crystal  symmetry  case  method  remark  result
amorphous Zn59Cu21Zr20 oxide  -  -  ML-r2SCAN with HSE06's shift  a learned potential made the glass; this method failed a lab check  predicted Tauc gap 3.3 eV
BiAuPd5(212) surface  P4/mmm, #123  -  ML-r2SCAN  -  surface energy 1.2 J/m2
Ca2MgO3  P-3m1  interstitial Na  an ML model of the study of a defect (r2SCAN, against HSE06's band edges)  further charges may be stable  defect's formation energy in mid-gap, under the growth that favours it 2.6 eV
MoInZn2O5  R3m, #160  -  ML-r2SCAN+U  -  mean electron mass 0.3 m_e
HfW2/zinc selenide (001)  -  -  ML-r2SCAN with HSE06 band edges  this method failed a lab check  electron barrier 1.1 eV
Ga3Ru2Y  Cmcm, #63  -  ML-r2SCAN  -  shear modulus 52 GPa
Si8Ag2Pd3Pt3Rh4O16  P-3  -  ML-r2SCAN+rVV10  -  bulk modulus 134 GPa
Al2CuAgS4  I-4, #82  -  ML-r2SCAN, quasi-harmonic to first order  -  mean linear thermal expansion at 300 K by r2SCAN 8 10⁻⁶/K
InMnMgO4  P4122, #91  -  ML-r2SCAN+U  without LO-TO splitting  top optical phonon 661 cm-1
La2Ba3GeTe4  Cm, #8  -  ML-r2SCAN  -  shear modulus 21 GPa
Al4GeTe4  I-4  -  ML-HSEsol  without LO-TO splitting  top optical phonon 378 cm-1
Cu2ZrGe2(112) surface  I4/mmm, #139  -  ML-BEEF-vdW, on RPBE's structures  -  adsorption energy of Cl by BEEF-vdW -1.3 eV